Estimates for ideal, clean interfaces

With ML-r2SCAN+rVV10, we obtain for cubic carbon(110)/magnesium iodide (0001) a work of interfacial separation of 0.32 J m⁻².
Calculations on CuMnAs(001)/InGaN2(010) [wurtzite (10-10)] with ML-r2SCAN+rVV10 (remark: this method failed a lab check: work of separation) yield a work of interfacial separation of 2.32 J m⁻².
With ML-r2SCAN+rVV10, we obtain for copper(111) in contact with Pt-terminated delafossite-structured PtCoO2(0001) (remark: this method has passed no lab check, and failed one on pairs that react) a work of separation (WoS) of 4.86 J m⁻².
Calculations on SrMg(100)/Ca3SnO(100) with ML-r2SCAN+rVV10 (remark: this method failed a lab check: work of separation) yield a work of interfacial separation of 1.02 J m⁻².
With ML-r2SCAN+rVV10, we obtain for AlB2-type yttrium disilicide (11-20)/arsenic telluride (001) (remark: this method failed a lab check: work of separation) a work of interfacial separation of 0.84 J m⁻².
With ML-r2SCAN+rVV10, we obtain for yttrium(0001) in contact with scheelite-structured calcium tungstate (112) (remark: this method failed a lab check: a work of adhesion's change between two substrates) a work of separation (WoS) of 1.77 J m⁻².
With ML-r2SCAN+rVV10, we obtain for R-3m Bi4Se3(0001) on I-42d AgAlTe2(101) (remark: this method failed a lab check: work of separation) a work of interfacial separation of 0.32 J m⁻².
With ML-r2SCAN+rVV10, we obtain for gold(100)/magnesium antimonate (001) (remark: this method failed a lab check: work of separation) a work of interfacial separation of 1.37 J m⁻².
Calculations on Cu3Al(100)/trinickel boride (010) with ML-r2SCAN+rVV10 yield a work of interfacial separation of 4.32 J m⁻².
Calculations on R-3m Bi3Se4(0001) on P63mc ZnS(10-10) with ML-r2SCAN+rVV10 (remark: this method failed a lab check: work of separation) yield a work of interfacial separation of 0.23 J m⁻².
With ML-r2SCAN+rVV10, we obtain for Pm-3m TiRu(110) on P63/mmc V2GaC(10-10) a work of interfacial separation of 2.9 J m⁻².
With ML-r2SCAN+rVV10, we obtain for NbRu(101)/cobalt monosilicide (100) a work of interfacial separation of 4.34 J m⁻².
Calculations on TiPtGe(110)/cesium fluoride (110) with ML-r2SCAN+rVV10 yield a work of interfacial separation of 1.54 J m⁻².
With ML-r2SCAN+rVV10, we obtain for strontium(111) in contact with B-terminated aluminium diboride-structured aluminum diboride (0001) (remark: this method has passed no lab check, and failed one on pairs that react) a work of separation (WoS) of 2.7 J m⁻².